amorphous Ge6Si82As12 (at.%); ML-HSE06 (remark: a learned potential made the glass); predicted gap without tail states: 2.02 eV
CaO(001) with a Ru(0001) overlayer; ML-r2SCAN+rVV10 with HSE06 band edges; electron barrier: 2.78 eV
InICl2 [No. 12]; ML-r2SCAN+rVV10; predicted band gap: 2.79 eV
interface of In0.125Al0.25Ga0.625Sb with In0.5625Ga0.4375As0.625Sb0.375, coherently strained to (001)-oriented GaSb; ML-HSE06 + spin-orbit coupling (remark: this method failed a lab check); electron barrier from the first layer into the second: -0.83 eV
(111) Ag2SnSbSe4 surface [No. 123]; ML-r2SCAN+rVV10; surface energy: 0.45 J/m²
corundum-structured Al2O3(0001) with an AgMg(110) overlayer; ML-r2SCAN+rVV10 (remark: this method failed a lab check); work of separation: 1.49 J/m²
NaLiTl2Pt5S9 [No. 2]; ML-HSE06; electronic permittivity: 8.0
amorphous (SiO2)0.464(B2O3)0.192(Y2O3)0.132(CaO)0.212; ML-r2SCAN+rVV10 (remark: a learned potential made the glass); density: 3.10 g/cm³
Zr impurity in Co at T = 750 K; ML-r²SCAN; free energy of segregation to grain boundaries: -0.98 eV
monolayer GeS on CoSi2(111); ML-r2SCAN+rVV10; unrelaxed work of separation: 1.18 J/m²
crystalline Rh/ZrO2 interface, with 2 interfacial O atoms per nm²; ML-r²SCAN (remark: a learned potential made the glass); unrelaxed work of separation: 1.77 J/m²
Zn5In10Si2Pb3O30 [No. 176]; ML-r²SCAN; mean electron mass: 0.28 electron masses
CaLa2Ta2P6 [No. 139]; ML-r²SCAN (remark: without LO-TO splitting); top optical phonon: 386 cm⁻¹
(10-13) Pt2Ga2Ge surface [No. 164]; ML-r²SCAN; work function: 4.60 eV
BiSi2Se6 [P-1], (001) surface; ML-r²SCAN; surface energy: 0.07 J/m²
MnS(100) on Bi2SiO5(100); ML-r2SCAN+rVV10 with HSE06 band edges; valence offset (film less substrate): 2.14 eV